Surrogate-model predictions

Within ML-predicted r2SCAN+rVV10, Imma Zn2SnO4(001) [spinel (100)] on I-42m Cu2CdGeTe4(001) is found to have an ideal work of separation of 0.93 J/m2.